Note: every value here is a machine-learned estimate of the named method's result; none was calculated or measured. Some random noise has been added.

Q: What is the ML-estimated r2SCAN segregation energy (energy change on moving the dopant from inside the semiconductor to its most stable interface site) for Sb on the Ge sublattice at the interface of Ti5Si3 (Mn5Si3 type) on Ge(001) (remark: an idealized interface)? A: -1.5 eV.
Within the ML-estimated r2SCAN approximation, the segregation energy (energy change on moving the dopant from inside the semiconductor to its most stable interface site) for an interface between Os and Si(111) containing In on a host lattice site (remark: an idealized interface) takes the value about -1.28 eV.
If ML-estimated r2SCAN is used for the Lu/SiGe(110) heterointerface hosting Cr at an interstitial site (remark: an idealized interface), the resulting dopant segregation energy (positive if the dopant prefers the semiconductor interior to every interface site) is about -2.78 eV.
For the Cu interstitial at the interface that Si(111) forms with Lu3Si5 (AlB2 type with ordered vacancies) (remark: an idealized interface), the segregation energy (energy change on moving the dopant from inside the semiconductor to its most stable interface site) at the ML-estimated r2SCAN level of theory is -0.99 eV.
Going by ML-estimated r2SCAN, the interfacial dopant segregation energy for a substitutional C atom at the junction of W and SiGe(110) (remark: an idealized interface) should be -0.76 eV.
Method: ML-estimated r2SCAN; property: segregation energy (minimum dopant energy over interface sites minus its energy within the semiconductor); structure: Sb at a site normally held by Si at the Si(001) face beneath a layer of Ti2N (remark: an idealized interface); value: about -0.52 eV.
Evaluating the interface segregation energy (referenced to the dopant inside the semiconductor, negative if the best interface site attracts it) for P at a site normally held by Si placed at the ScGe-on-Si(001) interface (remark: an idealized interface) with ML-estimated r2SCAN gives -1.2 eV.
Question: For B substituting for Ge at the interface of Pd on Ge(001) (remark: an idealized interface), what is the segregation energy (final minus initial energy as the dopant leaves the semiconductor interior for the best interface site) in ML-estimated r2SCAN? Answer: -0.9 eV.
